Estimates, from a fitted model

Hi all, just a reminder that the ML-estimated formation energy of Ag2Sn is -0.02 eV/atom.